Properties predicted by machine learning for materials that may not exist (not calculations).

We ran ML-r2SCAN+rVV10 on Fe(110) [Im-3m] grown on BaMoO₄(001) [I4₁/a] (remark: this method failed a lab check) and found that its work of interfacial separation is 1.1 J m-2.
We ran ML-r2SCAN+rVV10 on Al(110) [Fm-3m] grown on Ca₂GeO₄(101) [Pnma] (remark: this method failed a lab check) and found that its work of interfacial separation is 1.2 J m-2.
When Sr₂Ta₂O₇(010) [Cmcm] grown on WS₂(0001) [P6₃/mmc] is calculated with ML-r2SCAN+rVV10 (remark: this method failed a lab check), the work of interfacial separation is 0.4 J m-2.
We ran ML-r2SCAN+rVV10 on Ho(0001) [P6₃/mmc] grown on Dy₂O₃(110) [Ia-3], lattice match 2 (remark: this method failed a lab check) and found that its work of interfacial separation is 1.8 J m-2.
We ran ML-r2SCAN+rVV10 on Pm-3m BaZrO3(110) on Cmcm HfGe2(010) (remark: this method failed a lab check) and found that its work of interfacial separation is 1.8 J m-2.
When Co₂Si(100) [Pnma] grown on Cu₃Sn(001) [Pmmn], lattice match 3 is calculated with ML-r2SCAN+rVV10 (remark: this method failed a lab check), the work of interfacial separation is 3.5 J m-2.
We ran ML-r2SCAN+rVV10 on Ir₂Si(010) [Pnma] grown on LaAlO₃(11-20) [R-3c] (remark: this method failed a lab check) and found that its work of interfacial separation is 1.6 J m-2.
We ran ML-r2SCAN+rVV10 on LuPd(110) [Pm-3m] grown on AlTaO₄(010) [Pbcn] (remark: this method failed a lab check) and found that its work of interfacial separation is 1.9 J m-2.
When Pd₂Si(0001) [P-62m] grown on CdTe(110) [F-43m] is calculated with ML-r2SCAN+rVV10 (remark: this method failed a lab check), the work of interfacial separation is 1.2 J m-2.
When P63/mmc K3As(0001) on P63mc ZnO(11-20) is calculated with ML-r2SCAN+rVV10 (remark: this method failed a lab check), the work of interfacial separation is 0.9 J m-2.
We ran ML-r2SCAN+rVV10 on Ag(111) [Fm-3m] grown on KPrTe₂(0001) [R-3m] (remark: this method failed a lab check) and found that its work of interfacial separation is 0.3 J m-2.
We ran ML-r2SCAN+rVV10 on W₂C(101) [Pbcn] grown on Sb₂AsS₂(20-1) [C2/m] (remark: this method failed a lab check) and found that its work of interfacial separation is 2.6 J m-2.